{"compound": "orthorhombic Mn₃Cd₂Fe₅F₂₀(110) surface", "space_group": "Pnc2", "system": "from the bulk band edges", "method": "ML-r²SCAN+U", "ionization potential [eV]": 5.30}
{"compound": "KTlGa2Cl8", "space_group": "R-3", "method": "ML-r²SCAN+rVV10", "conduction-band effective mass [mₑ]": 0.83}
{"compound": "Co₃W electrode on a-ZrO₂", "method": "ML-r2SCAN", "remark": "a learned potential made the glass; this method failed a lab check", "effective work function (EWF) [eV]": 4.30}
{"compound": "orthorhombic Ca₂Mg₃Ge₂", "space_group": "Cmmm", "method": "ML-r2SCAN", "K0 [GPa]": 42.8}
{"compound": "tetragonal CaFe₂P₂(100) surface", "space_group": "I4/mmm", "method": "an ML model of the study of adsorption in HSE06 (starting from r²SCAN's structures)", "E_ads of OH (HSE06) [eV]": -1.18}
{"compound": "orthorhombic YSiTaO₆", "space_group": "Pna2₁", "system": "temperature: 300", "method": "ML-r2SCAN", "Tr(κL)/3 of the isotopically pure material at 300 K (BTE, r2SCAN functional) [W m⁻¹ K⁻¹]": 7.7}
{"compound": "trigonal SnCeTe₂", "space_group": "P-3m1", "method": "ML-r²SCAN+rVV10", "plasma frequency [eV]": 1.55}
{"compound": "YLuO₃/YInO₃ interface, pseudomorphic on YLuO₃(001)", "method": "an ML model of a dielectric-dependent hybrid+SOC", "remark": "this method failed a lab check", "band offset VBM(YLuO₃) − VBM(YInO₃) [eV]": 0.26}
{"compound": "BaTiF6", "space_group": "R-3m", "system": "Nd on Ba's site, in the growth that favours it most", "method": "ML-r²SCAN with HSE06 band edges", "remark": "further charges may be stable", "formation energy (EF = Eg/2) [eV]": -1.27}
{"compound": "monoclinic Hf₂RhAu₆(310) surface", "space_group": "C2/m", "method": "ML-r2SCAN", "work function φ [eV]": 4.69}
{"compound": "GeB2O4", "space_group": "Pna21", "method": "ML-PBE0", "remark": "without LO-TO splitting", "highest phonon wavenumber at q = 0 (without LO–TO splitting) [cm⁻¹]": 1288}
{"compound": "GaAs0.0625P0.9375/In0.3125Al0.5625Ga0.125P0.625Sb0.375 on In0.375Al0.625As(001)", "method": "ML-HSE06+SOC", "remark": "this method failed a lab check", "band offset VBM(GaAs₀.₀₆₂₅P₀.₉₃₇₅) − VBM(In₀.₃₁₂₅Al₀.₅₆₂₅Ga₀.₁₂₅P₀.₆₂₅Sb₀.₃₇₅) [eV]": -0.09}